Compound; Symmetry; System; Method; Result
Sn1 Zn1 Zr6; #187; -; ML-DFT (r2SCAN); imaginary part of the interband dielectric function at 0.5 eV 89
NbCa; P21/m; -; ML-DFT (r2SCAN); imaginary part of the interband dielectric function at 0.75 eV 41.1
Al1 Ga3 Sc3; #12; -; ML-DFT (r2SCAN); longitudinal elastic wave velocity (v_l) 5.89 km/s
Rb1 Se6 Sn1 Zr2; #162; -; ML-DFT (r2SCAN); theoretical density 4.30 g cm⁻³
Ce1 Pt2 Sn1; #194; -; ML-DFT (r2SCAN); Fermi-level DOS including spin-orbit effects 0.86 per eV per atom
Li9 O9 Si1 Ta1; #15; -; ML-DFT (r2SCAN); density of states effective mass of holes 8.9 m0
Ba1 Ir2 Y1; #82; -; ML-DFT (r2SCAN); tensile modulus 64 GPa
SnH12C2N6F6; #15; -; ML-r2SCAN + SOC; r2SCAN band gap with spin-orbit coupling 4.98 eV
trigonal Ta2C(01-11) grown on Rb3As(10-10) [P63/mmc], fit 2; -; -; ML-r2SCAN+rVV10; interface dipole barrier 2.76 eV
C6 Cu12 Ge2 Mg1 P3; #156; -; ML-DFT (r2SCAN); estimated fundamental gap including spin–orbit effects 0.00 eV
Mg2Cu2Ag; Cmmm; -; ML-DFT (r2SCAN); spectral reflectance R(λ) at 650 nm 80.4 %
Fe1 Ge1 O3; #15; at T = 300 K; ML-DFT (r2SCAN); percentage of the inverse lifetime of heat-carrying phonons due to four-phonon collisions 4.95